At the ML-r²SCAN level, monoclinic C14H12InN5O8 (space group P21, #4) (remark: without LO-TO splitting) shows a highest zone-center phonon frequency of 3516 cm⁻¹.
According to ML-r²SCAN, Ca2ScSbO6 (space group Fm-3m) (remark: without LO-TO splitting) has a highest zone-center phonon frequency of 812 cm⁻¹.
At the ML-r²SCAN level, cubic RuZn2 (space group Fm-3m, #225) (remark: without LO-TO splitting) shows a highest zone-center phonon frequency of 218 cm⁻¹.
At the ML-r²SCAN level, monoclinic LaZnOTe2 (space group C2/m, #12) (remark: without LO-TO splitting) shows a highest zone-center phonon frequency of 428 cm⁻¹.
According to ML-r²SCAN, monoclinic C8H4B2S6 (space group P21/c, #14) (remark: without LO-TO splitting) has a highest zone-center phonon frequency of 2928 cm⁻¹.
At the ML-r²SCAN level, rhombohedral Ba3Gd4O9 (space group R3, #146) (remark: without LO-TO splitting) shows a highest zone-center phonon frequency of 640 cm⁻¹.
According to ML-r²SCAN+rVV10, triclinic Cs2Bi2O5 (space group P1, #1) (remark: without LO-TO splitting) has a highest zone-center phonon frequency of 651 cm⁻¹.
At the ML-r²SCAN level, rhombohedral ScAl3(BO3)4 (space group R32, #155) (remark: without LO-TO splitting) shows a highest zone-center phonon frequency of 1349 cm⁻¹.
At the ML-r²SCAN+rVV10 level, tetragonal KInRb4Se8 (space group P-42m, #111) (remark: without LO-TO splitting) shows a highest zone-center phonon frequency of 254 cm⁻¹.
According to ML-r²SCAN, tetragonal Pd6PtGa (space group P4/mmm, #123) (remark: without LO-TO splitting) has a highest zone-center phonon frequency of 225 cm⁻¹.
According to ML-r²SCAN+rVV10, BaLaAgTe2Se (space group Cmcm) (remark: without LO-TO splitting) has a highest zone-center phonon frequency of 163 cm⁻¹.
According to ML-r²SCAN+U, Al3Fe9Ni4O22 (space group Cc) (remark: without LO-TO splitting) has a highest zone-center phonon frequency of 743 cm⁻¹.
According to ML-r²SCAN, rhombohedral ZnBe5N4 (space group R3m, #160) (remark: without LO-TO splitting) has a highest zone-center phonon frequency of 949 cm⁻¹.
At the ML-r²SCAN+U level, orthorhombic Mg4Mn3O7(BO3) (space group Amm2, #38) (remark: without LO-TO splitting) shows a highest zone-center phonon frequency of 1312 cm⁻¹.
According to ML-r²SCAN, monoclinic CaZn(PO4)F (space group C2/c, #15) (remark: without LO-TO splitting) has a highest zone-center phonon frequency of 1059 cm⁻¹.
According to ML-r²SCANh, CaCu2HfO4 (space group Pnnm) (remark: without LO-TO splitting) has a highest zone-center phonon frequency of 773 cm⁻¹.